Li3GaGe6BiBr21 in P-1
functional: ML-r2SCAN+rVV10
remark: without LO-TO splitting
top zone-centre optical mode: 298 cm^-1

CH₄LiN₃ in P2₁/c, monoclinic
functional: ML-r2SCAN+rVV10
remark: without LO-TO splitting
top zone-centre optical mode: 3575 cm^-1

CdGe₂Te₆ in P2₁/c, monoclinic
functional: ML-r2SCAN+rVV10
remark: without LO-TO splitting
top zone-centre optical mode: 227 cm^-1

K2CaCuBr5 in Cmc21
functional: ML-r2SCAN+rVV10
remark: without LO-TO splitting
top zone-centre optical mode: 234 cm^-1

CoTiTa₂O₈ in C2/m, monoclinic
functional: ML-r2SCAN+U
remark: without LO-TO splitting
top zone-centre optical mode: 869 cm^-1

Na4PuGe4O16 in I41/a
functional: ML-r2SCAN+U
remark: without LO-TO splitting
top zone-centre optical mode: 954 cm^-1

CaAl₂O(ScO₃)₂ in P1̄, triclinic
functional: ML-DFT-r2SCAN
remark: without LO-TO splitting
top zone-centre optical mode: 877 cm^-1

Nd₂NCl₃ in Pbcn, orthorhombic
functional: ML-DFT-r2SCAN
remark: without LO-TO splitting
top zone-centre optical mode: 603 cm^-1

AuAgF₅ in P1̄, triclinic
functional: ML-DFT-r2SCAN
remark: without LO-TO splitting
top zone-centre optical mode: 562 cm^-1

LiTlP₃N₃ in C2/m, monoclinic
functional: ML-DFT-r2SCAN
remark: without LO-TO splitting
top zone-centre optical mode: 1135 cm^-1

ScAlTiO₅ in Pbam, orthorhombic
functional: ML-DFT-r2SCAN
remark: without LO-TO splitting
top zone-centre optical mode: 870 cm^-1

C₁₇H₁₈O₄S in P2₁, monoclinic
functional: ML-DFT-r2SCAN
remark: without LO-TO splitting
top zone-centre optical mode: 3185 cm^-1